## CeHf7O16 (P-1)
ML-r2SCAN results
mean polar LO phonon energy: 73.0 meV

## Sr2ScTaO6 (P21/c)
ML-r2SCAN results
mean polar LO phonon energy: 75.1 meV

## Sr4In4Ga2O13 (Iba2)
ML-r2SCAN results
mean polar LO phonon energy: 51.9 meV

## CdAl2Te4 (Fd-3m)
ML-r2SCAN results
mean polar LO phonon energy: 29.6 meV

## MgSn(PO4)2 (C2/m)
ML-r2SCAN results
mean polar LO phonon energy: 69.2 meV

## Rb2GeF6 (P4_2/mnm)
ML-r2SCAN results
mean polar LO phonon energy: 30.2 meV

## AcLu2Al3Ga2O12 (R3)
ML-r2SCAN results
mean polar LO phonon energy: 69.0 meV

## CsGdSiS4 (P2_12_12_1)
ML-r2SCAN+rVV10 and r2SCAN results
mean polar LO phonon energy: 25.0 meV